Within ML-r2SCAN+rVV10 with HSE06 band edges, CuZn(110) on Li2CO3(001) (zabuyelite structure) is found to have a φBn of 4.09 eV.

the Pt₃Sn (111)–zircon-structured HfSiO₄ (100) interface was studied in ML-r2SCAN+rVV10 with HSE06 band edges, where its φBn equals 3.18 eV.

Within ML-r2SCAN+rVV10 with HSE06 band edges, CuPd(110) on KMgF3(110) (cubic perovskite structure) is found to have a φBn of 3.88 eV.

Within ML-r2SCAN+rVV10 with HSE06 band edges, CuZn(110) on Sc2Si2O7(110) (thortveitite structure) is found to have a φBn of 1.94 eV.

Within ML-r2SCAN+rVV10 with HSE06 band edges, the CoAl (110)–ZrO₂ (110) (polar orthorhombic hafnia type) interface is found to have a φBn of 1.93 eV.

NiAl(110) on KCl(110) (rock salt structure) was studied in ML-r2SCAN+rVV10 with HSE06 band edges, where its φBn equals 3.09 eV.

the Na (110)–rhombohedral oxyfluoride-structured YOF (0001) interface was studied in ML-r2SCAN+rVV10 with HSE06 band edges, where its φBn equals 1.27 eV.

Within ML-r2SCAN+rVV10 with HSE06 band edges, the Rh (111)–zircon-structured YVO₄ (110) interface is found to have a φBn of 0.65 eV.

W(110) on Sr2TiO4(001) (K2NiF4 structure) was studied in ML-r2SCAN+rVV10 with HSE06 band edges, where its φBn equals -0.19 eV.

the Ta (110)–Ga₂O₃ (112̄0) (corundum type) interface was studied in ML-r2SCAN+rVV10 with HSE06 band edges, where its φBn equals 0.28 eV.

Within ML-r2SCAN+rVV10 with HSE06 band edges, the RuAl (110)–wurtzite-structured AlN (101̄0) interface is found to have a φBn of 3.08 eV.

Bi(0001) on YPO4(100) (zircon structure) was studied in ML-r2SCAN+rVV10 with HSE06 band edges, where its φBn equals 3.52 eV.

the Ta (110)–ilmenite-structured MgTiO₃ (101̄4) interface was studied in ML-r2SCAN+rVV10 with HSE06 band edges, where its φBn equals 0.83 eV.

the Sb (0001)–ZrO₂ (001) (tetragonal zirconia type) interface was studied in ML-r2SCAN+rVV10 with HSE06 band edges, where its φBn equals 1.40 eV.

Within ML-r2SCAN+rVV10 with HSE06 band edges, Sn(100) on La-ended La2SiO5(010) (X1 oxyorthosilicate structure) is found to have a φBn of 2.42 eV.

the CuPd (110)–ilmenite-structured MgTiO₃ (101̄4) interface was studied in ML-r2SCAN+rVV10 with HSE06 band edges, where its φBn equals 1.49 eV.